Machine-learning estimates for real and hypothetical materials (not calculations).

Mg2RhNb (space group No. 194) by ML-r2SCAN => elastic anisotropy (universal index) 0.42
AlFe3Ge2Ir7Rh2 (space group No. 164) by ML-r2SCAN => elastic anisotropy (universal index) 0.36
Ac3MgI3 (space group I4132) by ML-r2SCAN+rVV10 => elastic anisotropy (universal index) 0.89
Ni5Ge3 (space group No. 8) by ML-r2SCAN => elastic anisotropy (universal index) 0.40
BaCd5S6 (space group No. 12) by ML-r2SCAN+rVV10 => elastic anisotropy (universal index) 0.29
Li6MnO4 (space group No. 111) by ML-r2SCAN+U => elastic anisotropy (universal index) 0.202
BaUON2 (space group No. 20) by ML-r2SCAN => elastic anisotropy (universal index) 0.47
CrRh5Ga4 (space group No. 123) by ML-r2SCAN => elastic anisotropy (universal index) 0.241
BaRaMgBeS4O16 (space group No. 148) by ML-r2SCAN => elastic anisotropy (universal index) 0.51
La2Hf3ScCu2C (space group No. 10) by ML-r2SCAN => elastic anisotropy (universal index) 0.46
Sr2LaPd2Sn2 (space group No. 166) by ML-r2SCAN => elastic anisotropy (universal index) 2.19
LiAsTe2 (space group No. 12) by ML-r2SCAN+rVV10 => elastic anisotropy (universal index) 1.65
C14H14Te2 (space group No. 4) by ML-r2SCAN+rVV10 => elastic anisotropy (universal index) 2.13
PdTaZn2 (space group No. 123) by ML-r2SCAN => elastic anisotropy (universal index) 1.49
trirutile lithium hexafluorogermanate by ML-r2SCAN => elastic anisotropy (universal index) 0.64
La2Al5Pt2 (space group No. 227) by ML-r2SCAN => elastic anisotropy (universal index) 0.074
BaTm2CoO5 (space group No. 62) by ML-r2SCAN+U => elastic anisotropy (universal index) 0.267
Ba2Sr3In9 (space group No. 166) by ML-r2SCAN => elastic anisotropy (universal index) 0.259
Zr13Tl2Zn2SiPd3 (space group No. 5) by ML-r2SCAN => elastic anisotropy (universal index) 0.40
TlFe2Te2 (space group No. 15) by ML-r2SCAN => elastic anisotropy (universal index) 1.06
Zn3Cr2FePb6O18 (space group No. 166) by ML-r2SCAN+U => elastic anisotropy (universal index) 0.84
CaMg3Ir8 (space group No. 160) by ML-r2SCAN => elastic anisotropy (universal index) 0.267
Ba8Na3CaTc3PtO24 (space group No. 12) by ML-r2SCAN => elastic anisotropy (universal index) 0.231
holmium niobate (space group No. 15) by ML-r2SCAN => elastic anisotropy (universal index) 0.67
Ta6Ni11CuHg2 (space group P4mm) by ML-r2SCAN => elastic anisotropy (universal index) 2.42
AlMnAsO (space group P4/nmm) by ML-r2SCAN => elastic anisotropy (universal index) 3.1
Y3Ti21Si8N8 (space group No. 2) by ML-r2SCAN => elastic anisotropy (universal index) 0.192
BaGe2PdO4 (space group No. 160) by ML-r2SCAN => elastic anisotropy (universal index) 3.0
SrPt2PbSi (space group P4/nmm) by ML-r2SCAN => elastic anisotropy (universal index) 0.92
TbY3Sb4Pd3Pt (space group No. 62) by ML-r2SCAN => elastic anisotropy (universal index) 0.130
Ca2Rh3PdTl4 (space group P-4m2) by ML-r2SCAN => elastic anisotropy (universal index) 1.01
SeMg2Pt4 (space group No. 139) by ML-r2SCAN => elastic anisotropy (universal index) 0.86